amorphous Si0.91Al0.09OxNy (N/(N+O) = 0.63); ML-r2SCAN+rVV10 (remark: a learned potential made the glass); density 2.88 g/cm³
luzonite-type In0.25Ga0.75N, single Ga ↔ In site swap, charge: 0; ML-r2SCAN+rVV10; energy to exchange two nearby atoms -0.31 eV
Ru(0001) on ZnO(10−10) (wurtzite structure); ML-r2SCAN+rVV10 with HSE06 band edges; electron barrier 0.25 eV
In(101)/Ca-ended CaTiO3(010) interface; ML-r2SCAN+rVV10 (remark: this method failed a lab check); work of separation 0.67 J/m²